Rough figures, taken from calculations and perturbed at random.

For the Em along [0 0 1] of Pd hopping between interstitial positions in rutile titanium dioxide (q=+2), approximate r2SCAN meta-GGA yields about 1.6 eV.
In this work, the association energy ((Cl_{C}–Ga_{Si})•• formed from Cl_{C}••• + Ga_{Si}′, energy released on pairing) for Ga_{Si}-Cl_{C} in 4H-silicon carbide at the approximate r2SCAN meta-GGA level is 1.63 eV.
In this work, the association energy ((Mg_{Hf}–Mg_{Hf})× formed from Mg_{Hf}× + Mg_{Hf}×, energy released on pairing) for Mg_{Hf}-Mg_{Hf} in m-hafnium oxide (remark: the host may rearrange around Mg_Hf–Mg_Hf(0)) at the approximate HSE06 hybrid DFT level is 0.85 eV.
Note on an interfacial In_Ge or In_Si defect in the Si0.5Ge0.5/Si(001) heterostructure (areal density 1.69 × 10¹⁴ cm⁻²) (remark: the alloy is an ordered stand-in): solute energy relative to the main interface site (substituted for Ge, second atomic layer on the Si0.5Ge0.5 side) with approximate r2SCAN meta-GGA is about 0.06 eV.
The approximate HSE06 hybrid DFT prediction for the segregation energy from bulk GaN of interfacial N-site C in the Al0.25Ga0.75N/GaN(0001) heterostructure (areal density 2.85 × 10¹⁴ cm⁻²) is about -0.01 eV.
[approximate r2SCAN meta-GGA] The diffusional activation energy for Si migration by the vacancy mechanism in Al (Fm-3m, fcc, on Al's site, paired with a vacancy of Al) is about 1.49 eV.
The approximate r2SCAN meta-GGA value of the Em along [0 1 1] for Ag migration by the vacancy mechanism in TiSi2 (Fddd, C54, on Ti's site, paired with a vacancy of Ti) is about 4.10 eV.
Note that the approximate HSE06 hybrid DFT (0/2−) thermodynamic transition level above the valence band edge for V_{O}-V_{O} in hafnium silicate (I4_1/amd, #141) is about 6.40 eV.
[approximate HSE06 hybrid DFT] The metastable (8+/7+) thermodynamic transition level below the conduction band edge for N_{O}-F_{O} in anatase (titanium dioxide) (remark: F_O–N_O(+8) may not be converged) is about 2.32 eV.
The approximate HSE06 hybrid DFT functional places the association energy (Fermi level at the valence band maximum, energy released on pairing) for C on B's site next to C on B's site in h-BN (P63/mmc) at about -1.63 eV.
The approximate PBE0 result for the association energy ((Be_{Al}–C_{N})× formed from Be_{Al}× + C_{N}×, energy released on pairing) of Be on Al's site next to C on N's site in wurtzite AlN (P63mc) is about 1.49 eV.
The short answer is that the approximate r2SCAN (VASP, relaxed, force limit: 0.01) electron barrier height shift for the arsenic impurity occupying silicon site 1 in plane 2, surrounded by 4 Si, at an amorphous Ti0.50Si0.50 contact on silicon (sample 15) is about -0.34 eV.
Within the approximate r2SCAN meta-GGA approximation, the free energy of grain boundary segregation for F dissolved in Pt at 600 K takes the value -0.29 eV.
